Predictions of a model fitted to DFT for possibly hypothetical materials.

## interface between TiAl(101) and Si-terminated W5Si3(110)
ML-r2SCAN+rVV10 results
remark: this method failed a lab check
ideal work of separation (W_sep): 3.49 J m-2

## interface between Ni(001) and WB(110)
ML-r2SCAN+rVV10 results
remark: this method failed a lab check
ideal work of separation (W_sep): 4.48 J m-2

## interface between Au(111) and Al-terminated Ti2AlC(0001)
ML-r2SCAN+rVV10 results
remark: this method failed a lab check
ideal work of separation (W_sep): 2.97 J m-2

## interface between Ga(010) and C49-structured TiSi2(111)
ML-r2SCAN+rVV10 results
remark: this method failed a lab check
ideal work of separation (W_sep): 1.75 J m-2